Estimates for ideal, clean interfaces

InPO4 (011)/BaO2 (001) junction / estimated r2SCAN+rVV10 / work per unit area to separate the interface into two free surfaces: 0.64 J m⁻²
Ibam Ba2ZnAs2(010) on Fm-3m LiI(100) / estimated r2SCAN+rVV10 / work per unit area to separate the interface into two free surfaces: 0.38 J m⁻²
LaCuOS (001)/AgCl (100) junction / estimated r2SCAN+rVV10 / work per unit area to separate the interface into two free surfaces: 1.2 J m⁻²
Tl (10-11)/Sr2Sn (001) junction / estimated r2SCAN+rVV10 (remark: this method failed a lab check: work of separation) / work per unit area to separate the interface into two free surfaces: 0.99 J m⁻²
Pd2Si (11-21)/Tc (0001) junction / estimated r2SCAN+rVV10 / work per unit area to separate the interface into two free surfaces: 4.11 J m⁻²
MoP (10-11)/PdHg (101) junction / estimated r2SCAN+rVV10 / work per unit area to separate the interface into two free surfaces: 2.46 J m⁻²
ZrW2 (110)/LaTaO4 (100) junction / estimated r2SCAN+rVV10 (remark: this method failed a lab check: work of separation) / work per unit area to separate the interface into two free surfaces: 2.05 J m⁻²
MoN (11-20)/Ti3InN (111) junction / estimated r2SCAN+rVV10 / work per unit area to separate the interface into two free surfaces: 4.96 J m⁻²
NiAl (110)/Pt2Ge3 (001) junction / estimated r2SCAN+rVV10 / work per unit area to separate the interface into two free surfaces: 2.2 J m⁻²
CdP2 (100)/Cu2ZnSnS4 (100) junction / estimated r2SCAN+rVV10 / work per unit area to separate the interface into two free surfaces: 0.68 J m⁻²
TaN (10-10) (P-62m)/CoSn2 (110) junction / estimated r2SCAN+rVV10 / work per unit area to separate the interface into two free surfaces: 2.49 J m⁻²
body-centered cubic W (100)/LaBi (100) junction / estimated r2SCAN+rVV10 / work per unit area to separate the interface into two free surfaces: 2.25 J m⁻²
CoSn2 (110)/V3S (110) junction / estimated r2SCAN+rVV10 / work per unit area to separate the interface into two free surfaces: 2.27 J m⁻²
Pnma CaZrO3(100) on Cmc21 BaMgF4(010) / estimated r2SCAN+rVV10 / work per unit area to separate the interface into two free surfaces: 1.07 J m⁻²
PbF2 (110)/Y3Al5O12 (110) junction / estimated r2SCAN+rVV10 / work per unit area to separate the interface into two free surfaces: 1.77 J m⁻²
Hf (10-10)/Ti2N (111) junction / estimated r2SCAN+rVV10 / work per unit area to separate the interface into two free surfaces: 4.21 J m⁻²
La3TaO7 (100)/Bi2TeO6 (010) junction / estimated r2SCAN+rVV10 / work per unit area to separate the interface into two free surfaces: 1.15 J m⁻²
monoclinic MoTe2 (001)/MnPS3 (001) junction / estimated r2SCAN+rVV10 (remark: this method failed a lab check: work of separation) / work per unit area to separate the interface into two free surfaces: 0.28 J m⁻²
Sc2C (0001)/Ga2AsP (001) [zincblende (100)] junction / estimated r2SCAN+rVV10 (remark: this method failed a lab check: work of separation) / work per unit area to separate the interface into two free surfaces: 2.56 J m⁻²
TaO2 (110)/CaZn2As2 (0001) junction / estimated r2SCAN+rVV10 (remark: this method failed a lab check: work of separation) / work per unit area to separate the interface into two free surfaces: 0.99 J m⁻²
Fm-3m La(111) on P21/c Co2Al9(101) / estimated r2SCAN+rVV10 / work per unit area to separate the interface into two free surfaces: 2.86 J m⁻²
TaB (001)/SnSe (100) (Pnma) junction / estimated r2SCAN+rVV10 (remark: this method failed a lab check: work of separation) / work per unit area to separate the interface into two free surfaces: 1.85 J m⁻²
ZrSi2 (010)/SrWO4 (112) junction / estimated r2SCAN+rVV10 (remark: this method failed a lab check: work of separation) / work per unit area to separate the interface into two free surfaces: 1.45 J m⁻²
ThRh3 (111)/Rb2HgO2 (001) junction / estimated r2SCAN+rVV10 (remark: this method failed a lab check: work of separation) / work per unit area to separate the interface into two free surfaces: 0.75 J m⁻²
Tl (0001)/ZnTiO3 (0001) / estimated r2SCAN+rVV10 (remark: this method failed a lab check: a work of adhesion's change between two substrates) / reversible work per unit area to separate the interface into two free surfaces: 0.69 J m⁻²
Pm-3m TbZn(110) on R32 Ni3Se2(01-12) / estimated r2SCAN+rVV10 / work per unit area to separate the interface into two free surfaces: 2.63 J m⁻²
P63/mmc PdTe(0001) on P-3m1 PtS2(0001) / estimated r2SCAN+rVV10 (remark: this method failed a lab check: work of separation) / work per unit area to separate the interface into two free surfaces: 0.91 J m⁻²
Y5Ge3 (0001)/Ti2AlC (0001) junction / estimated r2SCAN+rVV10 / work per unit area to separate the interface into two free surfaces: 3.27 J m⁻²
Ta3B2 (111)/YGe (001) junction / estimated r2SCAN+rVV10 / work per unit area to separate the interface into two free surfaces: 2.96 J m⁻²
TiC (100)/Co2MnSi (110) junction / estimated r2SCAN+rVV10 / work per unit area to separate the interface into two free surfaces: 2.8 J m⁻²
Pmc21 ScAlN2(110) [wurtzite (10-10)] on P4/nmm SrHCl(001) / estimated r2SCAN+rVV10 / work per unit area to separate the interface into two free surfaces: 0.45 J m⁻²
Al(001) on Al-ended LiAlO2(101) (γ-LiAlO2 structure) / estimated r2SCAN+rVV10 (remark: this method failed a lab check: a work of adhesion's change between two substrates) / reversible work per unit area to separate the interface into two free surfaces: 1.3 J m⁻²